# Surrogate-model predictions for materials that may not exist

ML-r2SCAN+U+rVV10 run on CaMn6BO14 [P-31m, trigonal] finished: electron effective mass m* = 4.2 m0
ML-r2SCAN+rVV10 run on barium silver telluride (BaAg2Te2) [P-3m1, trigonal] finished: electron effective mass m* = 0.166 m0